Surrogate-model predictions

Formula, Method, Remark, Work of separation [J/m²]
Nb(110) on TiSi2(111) (C49 structure), surrogate r2SCAN+rVV10, "this method has passed no lab check, and failed one on pairs that react", 3.67
Ni2Si (001) (Pnma) with a LaMg2 (110) (Fd-3m) overlayer, surrogate r2SCAN+rVV10, -, 3.47
NdMg2 (100) (Fd-3m) with a ScB12 (111) (Fm-3m) overlayer, surrogate r2SCAN+rVV10, -, 3.6
SnSb2Te4 (0001) (R-3m) with an YCu5 (0001) (P6/mmm) overlayer, surrogate r2SCAN+rVV10, this method failed a lab check: work of separation, 1.47
P63/mmc Hf(10-11) on Fm-3m RbF(100), surrogate r2SCAN+rVV10, this method failed a lab check: work of separation, 0.78
Lu2O3 (100) (Ia-3) with a Rh (100) (Fm-3m) overlayer, surrogate r2SCAN+rVV10, this method failed a lab check: work of separation, 1.59
P63/mmc Ti2GaN(0001) on Fm-3m Th(111), surrogate r2SCAN+rVV10, -, 3.12
BaTiO3 (100) (Amm2) with a BaMoO3 (100) (Pm-3m) overlayer, surrogate r2SCAN+rVV10, this method failed a lab check: work of separation, 2.93
Ta3Al2C (100) (P4_132) with a Ta2Se3 (10-1) (P2_1/m) overlayer, surrogate r2SCAN+rVV10, -, 1.61
CuBS2 (101) (I-42d) with an In (001) (I4/mmm) overlayer, surrogate r2SCAN+rVV10, this method failed a lab check: work of separation, 1.09
Pm-3m Cu3Au(111) on Fm-3m BaF2(111), surrogate r2SCAN+rVV10, this method failed a lab check: work of separation, 0.47
P21212 Pd7Se4(010) on Pca21 HfO2(100), surrogate r2SCAN+rVV10, this method failed a lab check: work of separation, 0.97